Machine-learning estimates, not calculations

{"formula": "PrCd(100)/BaB2Se6(001)", "xc": "surrogate r2SCAN+rVV10", "remark": "this method failed a lab check: work of separation", "work of separation (WoS) [J/m²]": 2.84}
{"formula": "LaZn(100)/Sr2In2O5(100)", "xc": "surrogate r2SCAN+rVV10", "remark": "this method failed a lab check: work of separation", "work of separation (WoS) [J/m²]": 3.83}